Machine-learning estimates, not calculations

Task: estimate the ML-predicted HSE06 result for interstitial vanadium diffusion in β-gallia (4+ charge state).
Answer: migration barrier 0.98 eV

Q: What does ML-predicted HSE06 give for interstitial vanadium diffusion in 4H-SiC (P63mc, #186) (charge state -1)?
A: The migration barrier is 2.86 eV.

Q: What does surrogate r2SCAN give for vacancy-mediated Mn_Ga (V_Ga partner), q = -2 in GaP (F-43m) (zinc-blende)?
A: The kinetic barrier to long-range diffusion is 2.15 eV.

Q: What does ML-estimated r2SCAN give for diffusing Ti interstitials with charge +2 in ZnO (P63mc) (wurtzite)?
A: The migration barrier is 1.13 eV.